Learned estimates of DFT results for materials that may not exist (not simulated directly)

Crystal & Symmetry & System & Functional & Remark & Result \\
\hline
glassy Mg$_{0.53}$Si$_{0.4}$La$_{0.07}$O$_{x}$N$_{y}$ (N/(N+O) = 0.08) & - & - & ML-HSE06 & a learned potential made the glass & estimated band gap (tail states included) 4.7 eV \\
Rh$_{3}$Zr$_{2}$Si$_{4}$ & Pnma & - & ML-r2SCAN & - & formation enthalpy -1.0 eV/atom \\
Ge$_{3}$Bi$_{2}$Se$_{3}$O$_{15}$ & I4/mmm & at 300 kelvin & ML-r2SCAN & - & lattice contribution to thermal conductivity in the isotopically pure limit 2.3 W/(m K) \\
V$_{2}$ZnSr$_{2}$O$_{8}$ & R3m & - & ML-HSE06 & - & estimated bandgap 5.1 eV \\
1L GaTe/As(01$\bar{1}$2) interface & - & - & ML-r2SCAN+rVV10 with HSE06 band edges & this method failed a lab check & Schottky barrier Φ$_{n}$ 0.8 eV \\
Rh$_{6}$MgHf$_{5}$ & Immm & - & ML-r2SCAN & - & free-carrier plasma frequency 4.4 eV \\
TiCa$_{2}$GeO$_{6}$ & Fm$\bar{3}$m & (211) surface plane & ML-r2SCAN & - & ionization potential (IP) 6.6 eV \\
glassy Zn$_{0.58}$Hf$_{0.26}$Zr$_{0.09}$W$_{0.07}$O$_{1.49}$ & - & - & ML-r2SCAN+rVV10 & a learned potential made the glass & formation energy per atom -2.5 eV/atom \\
TaYO$_{4}$ & P2/c & nitrogen-on-oxygen substitution (N$_{\mathrm{O}}$) & ML-r2SCAN with HSE06 band edges & further charges may be stable & acceptor level (0/-1) above E$_{v}$ 1.9 eV \\
GdTaO4 & C2/c & Gd and Ta on each other's sites, charge: 0 & ML-r2SCAN & - & swap energy ΔE$_{swap}$ for two nearby atoms 2.8 eV \\
Ga$_{2}$TeSe & P6$_{3}$mc & (11$\bar{2}$0) surface plane & ML-r2SCAN & - & surface energy 0.5 J/m2 \\
Ag$_{2}$YIn$_{4}$Na$_{3}$O$_{10}$ & P$\bar{3}$m1 & - & ML-r2SCAN & - & formation enthalpy -1.8 eV/atom \\
hexagonal InN(10$\bar{1}$0)/rhombohedral KYS$_{2}$(0001) & - & - & ML-r2SCAN+rVV10 & this method failed a lab check & work per unit area to separate the interface into two free surfaces 0.4 J/m2 \\
Na2InAlS4 & I-4 & at 300 K & ML-r2SCAN & - & lattice contribution to thermal conductivity in the isotopically pure limit 1.9 W/(m K) \\
In$_{3}$SbSe$_{3}$ & Pm & - & ML-r2SCAN+rVV10 & - & hole effective mass m$_{h}$* 0.5 m_e \\
Mg3Sb2 & P2/m & (101) surface & ML-r2SCAN+rVV10 & - & surface energy 0.5 J/m2 \\